Learned estimates of DFT results:

ML-r2SCAN gives La2TeO6 (P2/c) a bulk modulus K of 119 GPa. ML-r2SCAN gives Ba5NbN5 (Pbcm) a bulk modulus K of 59 GPa.